barium bromide (Ba2Br5) (P-1) / ML-r²SCAN / hole mass 4 m_e
CsKNaLiBr4 (P-1) / ML-r2SCAN+rVV10 / hole mass 4 m_e
Cd2SnSiP4 (I-4) / ML-r2SCAN, averaged at 300 K, over all directions / mean hole mass 0.5 mₑ
RbPb2P5O15 (Pc) / ML-r²SCAN / hole mass 5 m_e